Predictions of a model fitted to DFT for materials that may not exist (not calculations)

formula, space group, system, method, valence band maximum below the vacuum level [eV]
VO2F (vanadium dioxide fluoride), #54, (010) surface, ML-r²SCAN+rVV10, 9.14